Formula & Functional & Remark & Electron barrier [eV] \\
\hline
film of Al0.9Nb0.1O1.6 on GaN & ML-r2SCAN with hybrid band edges & a learned potential made the glass; this method failed a lab check & 2.26 \\
film of Y0.9Si0.1O1.55 on ML WSe2 & ML-r2SCAN with hybrid band edges & a learned potential made the glass; this method failed a lab check & 2.75 \\